Estimates, from a fitted model

Columns: ML-estimated average atomic volume [Å³/atom]; ML-estimated Debye temperature θ_D [kelvins]
TbY<sub>2</sub> = 32.6, 204
Yb2CdH6 = 11.28, 302
BrC4H4LiN2Se3 = 16.08, 186
GdAlPt = 19.76, 227
CTeClF<sub>3</sub> = 19.60, 158
YbSi<sub>7</sub>Ni<sub>4</sub>Mo<sub>10</sub> = 14.09, 479
Ti0.25Zr0.25Hf0.25Sn0.225Ca0.025O2 = 11.51, 488
ZnAs<sub>2</sub>H<sub>18</sub>C<sub>4</sub>N<sub>2</sub>O<sub>9</sub> = 9.09, 315
Te26H12F4FeO2S12 = 22.8, 173
RbOsAuF<sub>11</sub> = 15.60, 158
H<sub>8</sub>WCs<sub>3</sub>O<sub>3</sub>F<sub>3</sub> = 15.27, 183
La<sub>3</sub>CI<sub>3</sub> = 33.0, 158
AgBrO₂F₂ = 15.73, 165
Si<sub>3</sub>AsP<sub>3</sub>S<sub>4</sub> = 22.4, 264
SnC<sub>4</sub>N<sub>2</sub>H<sub>6</sub>Se<sub>2</sub> = 14.18, 205
MgSb<sub>2</sub> = 30.4, 208
AsW3O11 = 13.61, 339
Rb<sub>3</sub>Zr<sub>2</sub>As<sub>5</sub>Se<sub>18</sub> = 29.0, 161
Cs<sub>2</sub>BaZr<sub>2</sub>BrF<sub>15</sub> = 17.98, 201
BH5Pd2C5BrN = 12.63, 235
InSBr = 27.1, 169
RbNi2In9 = 24.2, 187
NaVPO<sub>4</sub>F = 11.47, 522
DyCuAs = 18.82, 314
Rb<sub>2</sub>SiCl<sub>6</sub> = 27.2, 168
Na2MgZr2F14 = 14.24, 359
SrTiCoHO<sub>5</sub> = 10.82, 453
Be3As4H20C4N2O12 = 10.05, 324
SrHfB₂O₆ = 12.01, 451
BaSr<sub>2</sub>RePO<sub>9</sub> = 14.58, 322
C<sub>5</sub>Li<sub>6</sub>NdO<sub>7</sub> = 10.83, 456
KAlV<sub>4</sub>O<sub>12</sub> = 14.59, 410